Output of a DFT surrogate for possibly hypothetical materials:

ScRh2Ge (Fdd2) | ML-DFT (r2SCAN) | bulk modulus 174 GPa